A fitted model's guesses (not simulated directly)

[ML-r2SCAN+rVV10 with HSE06 band edges] Ag(100)/monolayer WSSe (Se side down) contact (remark: this method failed a lab check): electron barrier = 0.8 eV
[ML-r2SCAN+rVV10 with HSE06 band edges] NbC(100)/monolayer Sb₂Te₃ contact (remark: this method failed a lab check): electron barrier = -0.4 eV
[ML-r2SCAN+rVV10 with HSE06 band edges] Sb(01-12)/monolayer GeS contact (remark: this method failed a lab check): electron barrier = 1.1 eV
[ML-r2SCAN+rVV10 with HSE06 band edges] AuAl₂(111)/monolayer GaTe contact (remark: this method failed a lab check): electron barrier = 0.6 eV
[ML-r2SCAN+rVV10 with HSE06 band edges] Ti₃C₂Cl₂/monolayer ZrSe₃ contact (remark: this method failed a lab check): electron barrier = 0.4 eV
[ML-r2SCAN+rVV10 with HSE06 band edges] monolayer BiOBr on Hf(0001) (remark: this method failed a lab check): electron barrier = -0.7 eV
[ML-r2SCAN+rVV10 with HSE06 band edges] RhTe₂/monolayer GeSe contact (remark: this method failed a lab check): electron barrier = 1.5 eV
[ML-r2SCAN+rVV10 with HSE06 band edges] Sn(101)/monolayer GeSe contact (remark: this method failed a lab check): electron barrier = 0.9 eV